Compound; Space group; Functional; Conduction spin splitting coefficient α [eV Å]
orthorhombic Al1 B1 K2 S4; Fddd, No. 70; ML-r²SCAN + spin-orbit coupling; 0.0000
Si4O7; C2/c; ML-r²SCAN + spin-orbit coupling; 0.0000
RbGeH3; P21/m; ML-r²SCAN + spin-orbit coupling; 0.0000
triclinic C4H6AgN3O3Se; P-1, No. 2; ML-r²SCAN + spin-orbit coupling; 0.0000
NaTl3Zr2S6; C2/m; ML-r²SCAN + spin-orbit coupling; 0.0000
orthorhombic C2H6Hg3I6N2O2; Pnnm, No. 58; ML-r²SCAN + spin-orbit coupling; 0.0000
monoclinic strontium cerium hafnium arsenide (Sr3Ce2HfAs6); C2/m, No. 12; ML-r²SCAN + spin-orbit coupling; 0.0000
orthorhombic barium hafnium oxide (Ba4Hf3O10); Pbam, No. 55; ML-r²SCAN + spin-orbit coupling; 0.0000
triclinic C6 Ga6 N4 Se2; P-1, No. 2; ML-r²SCAN + spin-orbit coupling; 0.0000
orthorhombic nickel tungsten oxide (NiWO4); Pbcn, No. 60; ML-r²SCAN + spin-orbit coupling; 0.0000
ZnRh2SiS6; P21; ML-r²SCAN + spin-orbit coupling; 0.0729
trigonal Cd1 Ga1 P1 S1; P3m1, No. 156; ML-r²SCAN + spin-orbit coupling; 0.0856
monoclinic Cd1 H1 Na1 O2; C2/c, No. 15; ML-r²SCAN + spin-orbit coupling; 0.0000
orthorhombic vanadium magnesium gold oxide (VMgAuO4); Imma, No. 74; ML-r²SCAN + spin-orbit coupling; 0.0000
orthorhombic cesium gallium aluminum sulfide (Cs2GaAlS4); Fddd, No. 70; ML-r²SCAN + spin-orbit coupling; 0.0000
triclinic CH7N5S3; P-1, No. 2; ML-r²SCAN + spin-orbit coupling; 0.0000
cubic Br3 Cl1 Cs4; Pm-3m, No. 221; ML-r²SCAN + spin-orbit coupling; 0.0000
K2NaAs; P-1; ML-r²SCAN + spin-orbit coupling; 0.0000
tetragonal strontium calcium fluoride (Sr4CaF10); I4/m, No. 87; ML-r²SCAN + spin-orbit coupling; 0.0000
orthorhombic strontium calcium fluoride (Sr2CaF6); Immm, No. 71; ML-r²SCAN + spin-orbit coupling; 0.0000
rhombohedral Ca1 F14 Mg3 Na3 Sc1; R-3m, No. 166; ML-r²SCAN + spin-orbit coupling; 0.0000
orthorhombic rubidium lanthanum mercury telluride (RbLaHgTe3); Cmcm, No. 63; ML-r²SCAN + spin-orbit coupling; 0.0000
perovskite BiRhO3; -; ML-r²SCAN + spin-orbit coupling; 0.0000
tetragonal Ag2 Hg1 S4 Si1; I-42m, No. 121; ML-r²SCAN + spin-orbit coupling; 0.0951
monoclinic As4 H8 O2 Si18; C2/m, No. 12; ML-r²SCAN + spin-orbit coupling; 0.0000
cubic sodium hafnium arsenide (Na8HfAs4); Fd-3m, No. 227; ML-r²SCAN + spin-orbit coupling; 0.0000
hexagonal Ca5 H1 Sb3; P6_3/mcm, No. 193; ML-r²SCAN + spin-orbit coupling; 0.0000
orthorhombic Ba6 Cl3 P1 Sb2; P2_12_12_1, No. 19; ML-r²SCAN + spin-orbit coupling; 0.0942
rhombohedral F12 O1 Rb2 Si3; R-3m, No. 166; ML-r²SCAN + spin-orbit coupling; 0.0000
triclinic C34H30N4O12; P-1, No. 2; ML-r²SCAN + spin-orbit coupling; 0.0000
tetragonal cesium palladium iodide (Cs2PdI4); P4/mmm, No. 123; ML-r²SCAN + spin-orbit coupling; 0.0000
monoclinic C6H6RaCl2N4; P2_1/c, No. 14; ML-r²SCAN + spin-orbit coupling; 0.0000